At the ML-r2SCAN+U level, Tm4CoO6 in R-3c, #167 (remark: without LO-TO splitting) shows an ω_max(Γ) of 596 cm-1.

According to ML-r2SCAN+rVV10, Au (111) in Fm-3m, #225 has a work function φ of 5.27 eV.

At the ML-r2SCAN level, Au4AgSn5 in P-3, #147 shows a bulk modulus B of 81 GPa.

According to ML-r2SCAN, LaPaGa2O9 in P21 has a shear modulus of 35.0 GPa.

At the ML-r2SCAN+U level, the (201) surface of YMnInO5 in Pbam shows a valence band maximum below the vacuum level of 5.82 eV.

According to ML-r2SCAN with HSE06 band edges, N on O's site in ZrO2 in Pca21 (remark: further charges may be stable) has a trap level E_t − E_v (0/1-) of 2.17 eV.

According to ML-r2SCAN+rVV10 with HSE06 band edges, monolayer SnS on Cr(110) (remark: this method failed a lab check) has a Schottky barrier to the conduction band of 0.96 eV.

At the ML-r2SCAN+D4 level, the (001) surface of SbSeCl in P212121 shows a valence band maximum below the vacuum level of 6.33 eV.